Learned estimates of DFT results for real and hypothetical materials:

ML-r2SCAN meta-GGA predicts that InCaCsS$_{3}$ (Pnma) has an electron effective mass m* of 0.39 m₀.